Rough figures, taken from calculations and perturbed at random

Within approximate HSE, a substitutional beryllium impurity at the aluminum site (BeAl) in α-Al₂O₃ (No. 167) is found to have a transition level above valence band (+2/+1) of 0.21 eV. The silicon–silicon complex (SiHf–SiHf) in polar orthorhombic HfO₂ (No. 29) was studied in approximate HSE (remark: the host may rearrange around Si_Hf–Si_Hf(+2)), where its transition level above valence band (+2/+1) equals 1.08 eV.